Properties predicted by machine learning for possibly hypothetical materials (not calculations)

compound	symmetry	theory	(ρλ)_max (worst transport axis) [×10⁻¹⁶ Ω m²]
SrRhAl9	P63/mmc	ML-r²SCAN	21